Ni2P2Sr (I4/mmm, #139), P_{i} migration, path: the easiest by ML-r2SCAN on a learned potential's paths → diffusion energy barrier 0.58 eV